Estimates, from a fitted model

For each compound: ML-estimated melting point [K]; ML-estimated bulk modulus B [GPa]
GdB10Au2 (I4/mmm), 2083 179
Y-Zn-Ga compound YZnGa, 1473 77
CdPAu, 985 87
Sr(AsO3)2, 1532 114
cobalt chloride (CoCl3), 515 23.1
Mo-Pb compound Mo0.16Pb0.84, 678 43.0
B1 Br1 O1, 446 11.6
holmium arsenide (HoAs2), 1639 81